crystal & space group & theory & remark & predicted band-gap energy [eV] \\
\hline
Nb4Cu4Ni2Sn3Ge2 & Amm2 & ML-HSE06 hybrid DFT & - & 0.0 \\
Cs4HfO2(O2)2 & P21212, orthorhombic & ML-HSEsol & - & 4.5 \\
Mg(SH)Br & P63mc, hexagonal & ML-HSE06 hybrid DFT & - & 4.9 \\
AsNbO4(OIn)2 & P1 & ML-HSE06 hybrid DFT & - & 2.7 \\
KSrSnNbO6 & P4/nmm, tetragonal & ML-DD-r2SCANH with spin-orbit coupling & - & 5.7 \\
RbPd(SO4)2 & Cmm2, orthorhombic & ML-HSE06 hybrid DFT & - & 1.8 \\
FrZnH3 & P21/c & ML-HSE06 hybrid DFT & - & 4.5 \\
LiMgCdAlTe4 & P-3, trigonal & ML-HSE06 hybrid DFT & - & 2.7 \\
C7H7CoNO6 & C2/c, monoclinic & ML-HSE06 hybrid DFT & - & 3.6 \\
IrGeSn & Pbca, orthorhombic & ML-HSE06 hybrid DFT & - & 0.0 \\
Pr2Ge2O7 & Fd-3m & ML-G0W0 with spin-orbit coupling & 4f levels left out & 4.7 \\
La21Tl4WO50 & Cccm, orthorhombic & ML-HSE06 hybrid DFT & - & 0.5 \\
Ba4NiAgBi2 & P-1, triclinic & ML-HSE06 hybrid DFT & - & 0.3 \\
Cs3K2U3Tl7HCl24 & C2/c & ML-HSE06 hybrid DFT & - & 2.9 \\
FeAuF & Cmc21, orthorhombic & ML-HSE06 hybrid DFT & - & 0.0 \\
C8H18N4O5 & C2, monoclinic & ML-HSE06 hybrid DFT & - & 6.3 \\
SbPSe3 & P21/c, monoclinic & ML-HSE06 hybrid DFT & - & 1.9 \\
NaHgAsS3 & Cmce & ML-HSE06 hybrid DFT & - & 2.4 \\
Mg7HgGe8F48 & R3, rhombohedral & ML-HSE06 hybrid DFT & - & 6.5 \\
KInAs & Pmmn, orthorhombic & ML-HSE06 hybrid DFT & - & 0.1 \\
BaVCuPbS11 & P3, trigonal & ML-HSE06 hybrid DFT & - & 1.3 \\
Ba3B2Se3O12 & P-1 & ML-HSE06 hybrid DFT & - & 5.7 \\
AgCrZrSe4 & P2/m, monoclinic & ML-HSE06 hybrid DFT & - & 0.9 \\
CuHgPCl & C2/m & ML-HSE06 hybrid DFT & - & 0.4 \\
BaEuAg2Se2F2 & P4mm, tetragonal & ML-HSE06 hybrid DFT & - & 1.5 \\
Ge7Se10 & R32, rhombohedral & ML-DD-r2SCANH with spin-orbit coupling & - & 1.8 \\
Na8SrZn3H32N16 & P21/c, monoclinic & ML-HSE06 hybrid DFT & - & 3.9 \\
CaCdAlSiAs & P-1 & ML-HSE06 hybrid DFT & - & 0.6 \\
Y2VO4(PO4) & I-4m2, tetragonal & ML-G0W0 with spin-orbit coupling & - & 5.8 \\
Ra3La2BAs2PO15 & P3221, trigonal & ML-HSE06 hybrid DFT & - & 5.6 \\
MgZn3Se4 & P-43m & ML-HSE06 hybrid DFT & - & 2.6 \\
C15H9F5N2O & P-1, triclinic & ML-HSE06 hybrid DFT & - & 3.6 \\